Calculated results with some random noise added

sapphire (Al2O3), Zr at a site normally held by Al immediately neighbouring substitutional C on the O site by approximate HSE06 => ε(+3/+2) above the valence band maximum 2.53 eV
rhombohedral LaAlO3 (R-3c), Sr on the La sublattice next to a single La vacancy by approximate HSE06 (remark: Sr_La–v_La(0) has rearranged away from the named sites; the host may rearrange around Sr_La–v_La(0); Sr_La–v_La(-2) has rearranged away from the named sites; the host may rearrange around Sr_La–v_La(-2)) => thermodynamic 0/-2 level above the valence band 0.99 eV
wurtzite GaN (P63mc), In_Ga-P_N complex by approximate HSE06 => +2/+1 level relative to the VBM 0.16 eV
m-HfO2, nearest-neighbour pair of Zr occupying one Hf site and substitutional Sr on the Hf site by approximate HSE06 (remark: the host may rearrange around Sr_Hf–Zr_Hf(+2); the host may rearrange around Sr_Hf–Zr_Hf(+1)) => ε(+2/+1) − E_V 0.47 eV
wurtzite AlN, Y on Al's site next to a vacancy of N by approximate HSE06 => +3/+2 thermodynamic level (from VBM) 0.88 eV
monoclinic ZrO2, Sr replacing a Zr atom beside La on the Zr site by approximate HSE06 (remark: the host may rearrange around La_Zr–Sr_Zr(-1)) => position of the -1/-3 level above the VBM 1.78 eV
rutile GeO2, N_O-Si_Ge complex by approximate HSE06 (remark: N_O–Si_Ge(+5) may not be converged; N_O–Si_Ge(+4) has rearranged away from the named sites) => E(+5/+4) − E_VBM -0.28 eV